Surrogate-model predictions

* Zr(0001) on top of B-ended ScB₂(0001): ML-estimated r²SCAN+rVV10 (remark: this method has passed no lab check, and failed one on pairs that react) work of separation (WoS) 7.86 J/m2
* P42/mnm TiO2(100) on F-43m GaAs(100): ML-estimated r²SCAN+rVV10 work of interfacial separation 0.46 J/m2
* cubic K₂SnCl₆(110) covered by cubic FeCo(110): ML-estimated r²SCAN+rVV10 (remark: this method failed a lab check: work of separation) work of interfacial separation 0.8 J/m2
* tetragonal Ba₃SiO₅(001) covered by tetragonal Fe₂B(001): ML-estimated r²SCAN+rVV10 (remark: this method failed a lab check: work of separation) work of interfacial separation 1.4 J/m2
* cubic InTe(111) covered by rhombohedral MoB₂(101̄4): ML-estimated r²SCAN+rVV10 work of interfacial separation 1.48 J/m2
* monoclinic MgGeO₃(110) covered by orthorhombic Ni₃B(010): ML-estimated r²SCAN+rVV10 (remark: this method failed a lab check: work of separation) work of interfacial separation 1.47 J/m2
* cubic Nb(110) covered by tetragonal RuO₂(100): ML-estimated r²SCAN+rVV10 work of interfacial separation 4.91 J/m2
* cubic Pd₃Sn(100) covered by orthorhombic TiGe₂(111): ML-estimated r²SCAN+rVV10 work of interfacial separation 3.23 J/m2
* tetragonal CdZnTe₂(100) [zincblende (110)] covered by orthorhombic In₄Te₃(010): ML-estimated r²SCAN+rVV10 work of interfacial separation 0.29 J/m2
* P63/mmc Mg(10-11) on C2/m TiO(001): ML-estimated r²SCAN+rVV10 work of interfacial separation 1.66 J/m2
* cubic NdB₆(111) covered by cubic FeNi₃(111): ML-estimated r²SCAN+rVV10 work of interfacial separation 2.97 J/m2
* hexagonal TaGe₂(0001) covered by cubic Au(111): ML-estimated r²SCAN+rVV10 work of interfacial separation 2.35 J/m2
* Pnnm CuSe2(101) on P42/mnm V8N(100): ML-estimated r²SCAN+rVV10 work of interfacial separation 4.67 J/m2
* orthorhombic Sb₂Se₃(100) covered by tetragonal MnAl(001): ML-estimated r²SCAN+rVV10 (remark: this method failed a lab check: work of separation) work of interfacial separation 1.97 J/m2
* cubic CuI(110) covered by hexagonal WC(112̄0): ML-estimated r²SCAN+rVV10 (remark: this method failed a lab check: work of separation) work of interfacial separation 1.52 J/m2
* Mo(110) on Na2O(110) (antifluorite structure): ML-estimated r²SCAN+rVV10 (remark: this method failed a lab check: a work of adhesion's change between two substrates) work of separation (WoS) 1.51 J/m2